Properties predicted by machine learning (not simulated directly).

Pb0.5Sr0.5SnO3/PbTiO3 interface (substrate: SrTiO3(001)) by an ML model of a dielectric-dependent hybrid + SOC (remark: this method failed a lab check) → electron barrier from the first layer into the second -0.6 eV
BaTi0.5Hf0.5O3/KTaO3 interface (substrate: Ba0.5Sr0.5TiO3(001)) by an ML model of a dielectric-dependent hybrid + SOC (remark: this method failed a lab check) → electron barrier from the first layer into the second -0.6 eV
β-Al1.25In0.5Ga0.25O3/β-Ga1.25Al0.75O3 interface (substrate: β-Al0.5Ga1.5O3(001)) by an ML model of a dielectric-dependent hybrid + SOC (remark: this method failed a lab check) → electron barrier from the first layer into the second 0.2 eV
SrSn0.75Zr0.25O3/Ba0.5Ca0.5Hf0.75Ge0.25O3 interface (substrate: LaInO3(001)) by an ML model of a dielectric-dependent hybrid + SOC (remark: this method failed a lab check) → electron barrier from the first layer into the second 1.1 eV
LaScO3/Ba0.5Ca0.5Zr0.25Hf0.75O3 interface (substrate: Sr0.5Pb0.5ZrO3(001)) by an ML model of a dielectric-dependent hybrid + SOC (remark: this method failed a lab check) → electron barrier from the first layer into the second -0.8 eV
β-Ga0.75Al1.25O3/β-Al0.5In0.25Ga1.25O3 interface (substrate: β-Al0.25Ga1.75O3(001)) by an ML model of a dielectric-dependent hybrid + SOC (remark: this method failed a lab check) → electron barrier from the first layer into the second -0.9 eV
La0.5Y0.5Al0.5Sc0.5O3/SrTi0.5Hf0.5O3 interface (substrate: NdGaO3(001)) by an ML model of a dielectric-dependent hybrid + SOC (remark: this method failed a lab check) → electron barrier from the first layer into the second -2.0 eV
β-Ga1.25Al0.75O3/β-AlGaO3 interface (substrate: β-Al0.5Ga1.5O3(−201)) by an ML model of a dielectric-dependent hybrid + SOC (remark: this method failed a lab check) → electron barrier from the first layer into the second 0.3 eV